Machine-learning estimates, not calculations

- monoclinic HfO2 [P21/c], Ba_Hf-Be_i pair: surrogate HSE06 binding energy in the neutral charge state 6.93 eV